Surrogate-model predictions

BiCuS2(001) (Pnma) grown on potassium hydride (100) (Fm-3m) was studied in surrogate r²SCAN+rVV10, where its work of separation equals 0.64 J m-2.
Fm-3m Ag(111) on Pm-3m Sr3BiN(100) was studied in surrogate r²SCAN+rVV10 (remark: this method failed a lab check: work of separation), where its work of separation equals 0.96 J m-2.
Within surrogate r²SCAN+rVV10, Pm-3m PrMg(111) on I4/mcm W5Si3(110) is found to have a work of separation of 3.02 J m-2.
beryllium selenide (110) (F-43m) grown on gallium germanium telluride (0001) (R-3m) was studied in surrogate r²SCAN+rVV10, where its work of separation equals 0.23 J m-2.
indium(101)/tantalum monoboride (111) was studied in surrogate r²SCAN+rVV10 (remark: this method has passed no lab check, and failed one on pairs that react), where its work of separation equals 2.37 J m-2.
niobium digermanide (0001) (P6222) grown on ruthenium diphosphide (010) (Pnnm) was studied in surrogate r²SCAN+rVV10 (remark: this method failed a lab check: work of separation), where its work of separation equals 2.49 J m-2.
TiW(100) (Fd-3m) [bcc (100)] grown on yttrium disilicide (001) (I41/amd) was studied in surrogate r²SCAN+rVV10, where its work of separation equals 3.74 J m-2.
beryllium(0001)/PtCoO2(01−12) was studied in surrogate r²SCAN+rVV10 (remark: this method has passed no lab check, and failed one on pairs that react), where its work of separation equals 3.04 J m-2.
Within surrogate r²SCAN+rVV10, calcium zirconate (010) (Pnma) grown on zinc sulfide (110) (F-43m) is found to have a work of separation of 1.06 J m-2.
Within surrogate r²SCAN+rVV10, Pm-3m TiRu(110) on P2/c Lu2WO6(001) (remark: this method failed a lab check: work of separation) is found to have a work of separation of 2.87 J m-2.
Within surrogate r²SCAN+rVV10, Cmcm CaAg(001) on P-6m2 ZrTe(10-10) is found to have a work of separation of 1.18 J m-2.
Mo5Ge3(100) (I4/mcm) grown on hafnium dihydride (112) (I4/mmm) was studied in surrogate r²SCAN+rVV10, where its work of separation equals 2.31 J m-2.